Estimated by a model fitted to DFT

With estimated r2SCAN+rVV10, we obtain for Pm3̄m Pd₃Sn(110) covered by Im3̄m W(110) a work of separation of 4.31 J/m². Calculations on Pm-3m Ti3AlN(110) on Pnma TiB(001) with estimated r2SCAN+rVV10 yield a work of separation of 5.09 J/m².